Machine-learning estimates, not calculations

Task: estimate the surrogate r2SCAN+rVV10 result for the VFeSb(110)/CuBr(110) interface.
Answer: work of separation 1.4 J/m²